Ac5Ga2BN8 [P-1, #2]
functional: ML-r2SCAN+rVV10
mean electron effective mass: 0.68 m_e

YPd3/AlGaN2(0001) contact
functional: ML-DFT-r2SCAN
interface energy: 1.24 J/m²

Ga2SeF5 [I4/mmm], (101) surface
functional: ML-DFT-r2SCAN
work function: 5.83 eV

interface of β-Al0.25In0.25Ga1.5O3 with β-(Al0.375Ga0.625)2O3 on β-Al1.25Ga0.75O3(−201)
functional: an ML model of a dielectric-dependent hybrid + spin-orbit coupling
remark: this method failed a lab check
hole barrier from the first layer into the second: 0.31 eV